# Values estimated by a neural network for known or invented materials

When cubic arsenic monosulfide (AsS) [No. 225] is calculated with ML-r2SCAN+rVV10 (remark: without LO-TO splitting), the highest phonon wavenumber at q = 0 (without LO–TO splitting) is 188 cm⁻¹.